Machine-learning estimates, not calculations

CdF2(111) covered by Ir(111)
functional: surrogate r²SCAN+rVV10
remark: this method failed a lab check: a work of adhesion's change between two substrates
work of separation: 0.8 J/m²

FeAl6(100) [Cmcm]/Hf2Te(100) [C2/m] interface
functional: surrogate r²SCAN+rVV10
work of separation: 1.77 J/m²

Pnma Ni2Ge(100) on Pnnm Zr2Se(100)
functional: surrogate r²SCAN+rVV10
work of separation: 2.1 J/m²

NiSb(10-10) [P63/mmc]/ZrPtGe(001) [Pnma] interface
functional: surrogate r²SCAN+rVV10
work of separation: 2.02 J/m²

ZrO2(001) [P42/nmc]/HfZrO4(001) [P-1] [baddeleyite (001)] interface
functional: surrogate r²SCAN+rVV10
work of separation: 3.55 J/m²

Nb(110) on MoN(10−10) (δ-MoN structure)
functional: surrogate r²SCAN+rVV10
remark: this method has passed no lab check, and failed one on pairs that react
work of separation: 4.16 J/m²

Im-3m Ta(100) on Fm-3m Co2FeAl(111)
functional: surrogate r²SCAN+rVV10
work of separation: 5.47 J/m²

Ir3Si4(100) [Pnma]/Ta2B(001) [I4/mcm] interface
functional: surrogate r²SCAN+rVV10
work of separation: 4.33 J/m²

Bi4Se3(0001) [R-3m]/La2O2Te(102) [I4/mmm] interface
functional: surrogate r²SCAN+rVV10
remark: this method failed a lab check: work of separation
work of separation: 0.48 J/m²

Se(10-10) [P3121]/AlGaN2(100) [Pmc21] [wurtzite (11-20)] interface
functional: surrogate r²SCAN+rVV10
work of separation: 0.69 J/m²

Fd-3m MgCu2(111) on Cmcm HfSi2(021)
functional: surrogate r²SCAN+rVV10
work of separation: 2.93 J/m²

AgGaSe2(101) [I-42d]/SnSe2(0001) [P-3m1] interface
functional: surrogate r²SCAN+rVV10
work of separation: 0.27 J/m²

CaAg(010) [Cmcm]/Rh(100) [Fm-3m] interface
functional: surrogate r²SCAN+rVV10
work of separation: 2.89 J/m²

ZrSi(001) [Cmcm]/RbHoO2(10-14) [R-3m] interface
functional: surrogate r²SCAN+rVV10
remark: this method failed a lab check: work of separation
work of separation: 1.12 J/m²

MgB4(001) [Pnma]/GdTaO4(010) [P2/c] interface
functional: surrogate r²SCAN+rVV10
work of separation: 1.56 J/m²

Cr2AlC(0001) [P63/mmc]/Ag(100) [Fm-3m] interface
functional: surrogate r²SCAN+rVV10
work of separation: 3.03 J/m²

Fm-3m Ni(111) on P4/nmm BaHfN2(001)
functional: surrogate r²SCAN+rVV10
remark: this method failed a lab check: work of separation
work of separation: 1.08 J/m²

F-43m GaSb(110) on Ia-3 Ho2O3(110)
functional: surrogate r²SCAN+rVV10
work of separation: 0.51 J/m²

LiBr(100) [Fm-3m]/FeP2(101) [Pnnm] interface
functional: surrogate r²SCAN+rVV10
work of separation: 0.41 J/m²

Ba2NF(10-14) [R-3m]/Si(100) [Fd-3m] interface
functional: surrogate r²SCAN+rVV10
work of separation: 2.8 J/m²

WS2(0001) [P63/mmc]/La4Ti3O12(0001) [R-3] interface
functional: surrogate r²SCAN+rVV10
work of separation: 0.5 J/m²

Mo2C(101) [Pbcn]/Ti(10-10) [P63/mmc] interface
functional: surrogate r²SCAN+rVV10
work of separation: 5.34 J/m²

Zr2InN(0001) [P63/mmc]/V(111) [Im-3m] interface
functional: surrogate r²SCAN+rVV10
work of separation: 3.91 J/m²

Rh(110) [Fm-3m]/Ti3Al(0001) [P63/mmc] interface
functional: surrogate r²SCAN+rVV10
work of separation: 5.74 J/m²

YCu5(10-10) [P6/mmm]/Nb3Au(100) [Pm-3n] interface
functional: surrogate r²SCAN+rVV10
work of separation: 3.48 J/m²

CaCl2(010) [Pnnm]/BaTiO3(100) [P4mm] interface
functional: surrogate r²SCAN+rVV10
work of separation: 1.05 J/m²

P42/mnm V8N(100) on F-43m CuCl(110)
functional: surrogate r²SCAN+rVV10
remark: this method failed a lab check: work of separation
work of separation: 2.55 J/m²

NdHg(110) [Pm-3m]/Cu3TaSe4(110) [P-43m] interface
functional: surrogate r²SCAN+rVV10
remark: this method failed a lab check: work of separation
work of separation: 1.43 J/m²

P4132 Nb3Al2C(110) on Pm-3m Ca3SnO(110)
functional: surrogate r²SCAN+rVV10
remark: this method failed a lab check: work of separation
work of separation: 1.8 J/m²

LaRh2(100) [Fd-3m]/BaMoO4(112) [I41/a] interface
functional: surrogate r²SCAN+rVV10
remark: this method failed a lab check: work of separation
work of separation: 1.11 J/m²

P-3m1 Ni2In3(10-10) on Fm-3m Cu(111)
functional: surrogate r²SCAN+rVV10
work of separation: 2.65 J/m²

Pm-3n V3Sn(100) on P2/c InNbO4(010)
functional: surrogate r²SCAN+rVV10
remark: this method failed a lab check: work of separation
work of separation: 2.57 J/m²